Rough figures, taken from calculations and perturbed at random.

The conduction band offset (Bi2Te3 relative to SnS) obtained with approximate r2SCAN+rVV10 with HSE06 band edges for a Bi2Te3/SnS heterobilayer (remark: unreliable, as it has next to no gap) is about -1.39 eV.
Method: approximate r2SCAN+rVV10 with HSE06 band edges; property: conduction band offset (MoSeS relative to MoTeSe); structure: a MoSeS/MoTeSe heterobilayer; value: 0.24 eV.
For a MgCl2/WSi2N4 heterobilayer, approximate r2SCAN+rVV10 with HSE06 band edges gives the conduction band offset (MgCl2 relative to WSi2N4) as 1.25 eV.
When antimonene on MoS2 is treated with approximate r2SCAN+rVV10 with HSE06 band edges, the conduction band offset (antimonene relative to MoS2) is about 0.81 eV.
The conduction band offset (HfSe2 relative to MoSe2) for a HfSe2/MoSe2 heterobilayer, according to approximate r2SCAN+rVV10 with HSE06 band edges, is -0.2 eV.
Property: conduction band offset (MoSeTe relative to WTeSe); system: MoSeTe on WTeSe; approximate r2SCAN+rVV10 with HSE06 band edges value: about 0.79 eV.
In the approximate r2SCAN+rVV10 with HSE06 band edges description of a GaSe/W0.75Mo0.25Se2 heterobilayer, the conduction band offset (GaSe relative to Mo0.25W0.75Se2) is about -0.20 eV.
Density functional theory with approximate r2SCAN+rVV10 with HSE06 band edges puts the conduction band offset (PbFI relative to TiNBr) for a PbFI/TiNBr heterobilayer at about 0.96 eV.
Estimated conduction band offset (SrFI relative to Mo0.5W0.5S2) for a SrFI/W0.5Mo0.5S2 heterobilayer (approximate r2SCAN+rVV10 with HSE06 band edges): 2.40 eV.
Question: For a WTe2/WSTe heterobilayer, what is the conduction band offset (WTe2 relative to WSTe) in approximate r2SCAN+rVV10 with HSE06 band edges? Answer: about -0.5 eV.
Estimated conduction band offset (WTe2 relative to MoSe2) for WTe2 on MoSe2 (approximate r2SCAN+rVV10 with HSE06 band edges): about -0.2 eV.
[approximate r2SCAN+rVV10 with HSE06 band edges] The conduction band offset (MoSe2 relative to TeO2) for a MoSe2/TeO2 heterobilayer is -0.89 eV.
The approximate r2SCAN+rVV10 with HSE06 band edges functional places the conduction band offset (PtTeSe relative to WTeSe) for PtTeSe on WTeSe at about -0.4 eV.
We report the approximate r2SCAN+rVV10 with HSE06 band edges conduction band offset (PbI2 relative to Sb2Te3) for a PbI2/Sb2Te3 heterobilayer as 0.0 eV.
The predicted conduction band offset (WSeS relative to PdS2) for a WSeS/PdS2 heterobilayer, using approximate r2SCAN+rVV10 with HSE06 band edges, is -0.13 eV.
Turning to a WTeS/MoSeTe heterobilayer, the approximate r2SCAN+rVV10 with HSE06 band edges conduction band offset (WTeS relative to MoSeTe) amounts to about -0.74 eV.
This section concerns a LaOCl/ZrS2 heterobilayer, whose conduction band offset (LaOCl relative to ZrS2) in approximate r2SCAN+rVV10 with HSE06 band edges is about 3.1 eV.
